AlGeMgN3 (Cc, No. 9) / ML-DFT-r2SCAN / electronic permittivity by r2SCAN 4.49
LaN3O2P2 (P21/c, No. 14) / ML-DFT-r2SCAN / electronic permittivity 4.23